ML-r2SCAN+rVV10 gives Fm$\bar{3}$m HfC (100) grown on I4/mmm Bi$_{2}$O$_{2}$Se (112) an interface dipole of -0.03 eV. ML-r2SCAN+rVV10 predicts that I-42d CuInS2(110) on F-43m SiGe(110), fit 2 has an interface dipole of -0.14 eV.